{"compound": "Sr₂UO₅", "space_group": "C2/c, #15", "method": "ML-r2SCAN+U", "formation energy [eV/atom]": -3.41}
{"compound": "β-Y0.25Ga1.75O3/β-Al1.25Ga0.75O3 on β-Ga2O3(001)", "method": "an ML model of a dielectric-dependent hybrid with spin–orbit coupling", "remark": "this method failed a lab check", "conduction band offset ΔEc (positive if lower in β-Y₀.₂₅Ga₁.₇₅O₃) [eV]": 0.89}
{"compound": "CrIn₆Bi₃Pb₂O₁₈", "space_group": "P4mm, #99", "system": "C-on-Bi substitution (C(Bi))", "method": "an ML model of the study of a defect (r2SCAN, against HSE06's band edges)", "remark": "further charges may be stable", "energy of formation of the defect with the Fermi energy at the gap centre, in the growth limit that favours it [eV]": 2.52}
{"compound": "NdRu12Si6", "space_group": "R-3m", "system": "(11-20) surface", "method": "ML-r2SCAN meta-GGA", "work function [eV]": 4.40}